Surrogate-model predictions

compound  method  work of separation [J m-2]
PaN(111) on top of Fe3O4(100)  ML-r²SCAN+rVV10  3.6
Mo2GaC(10-10) on top of TiW(100) [bcc (100)]  ML-r²SCAN+rVV10  4.2